| compound | symmetry | theory | magnetization M [μB/atom] |
|---|---|---|---|
| Pd5Se3 | #62 | ML-r²SCAN+rVV10 | 0.000 |
| Ca2Pd21Ag6 | Cm | ML-DFT-r2SCAN | 0.028 |
| CaY3Sc4 | P4/mmm | ML-DFT-r2SCAN | 0.002 |
| ZnAl2SiN4 | #31 | ML-r²SCANh | 0.000 |
| KCdSb | P63/mmc | ML-DFT-HSE06 | 0.000 |
| Fe7Ru2Si9 | #164 | ML-DFT-r2SCAN | 0.000 |
| Sr16Si6IrTaO32 | P1 | ML-r²SCANh | 0.000 |
| MgHf2S4 | Fd-3m | ML-DFT-r2SCAN | 0.000 |
| GeC | C2/m | ML-r²SCAN+rVV10 | 0.000 |
| Mg2ScSbO6 | #146 | ML-DFT-r2SCAN | 0.000 |
| SrTi5O11 | P21/c | ML-r²SCAN+U | 0.000 |
| ScGaCO | #186 | ML-r²SCAN+rVV10 | 0.000 |
| Na3K2PuF9 | P-3m1 | ML-r²SCAN+U | 0.269 |
| BaIr4Be4 | #86 | ML-DFT-r2SCAN | 0.000 |
| Rh5Mg | #123 | ML-DFT-r2SCAN | 0.001 |
| AgBSeS | #9 | ML-rev-vdW-DF2 | 0.000 |
| Ba3InRu2O9 | P63/mmc | ML-DFT-r2SCAN | 0.001 |
| Ca2Hg2N | #166 | ML-r²SCAN+rVV10 | 0.000 |
| TiFeCoIn | #216 | ML-DFT-r2SCAN | 0.000 |
| Hf10ZnB3PC3 | P-6m2 | ML-DFT-r2SCAN | 0.001 |
| Ge2B3Pd10Pt5 | P3m1 | ML-DFT-r2SCAN | 0.000 |
| V36NiSi23 | #25 | ML-DFT-PBEsol | 0.000 |
| Ba(C3)2 | #70 | ML-DFT-HSE06 | 0.000 |
| Co4Ni8Ge3Ga | P4/mmm | ML-DFT-r2SCAN | 0.474 |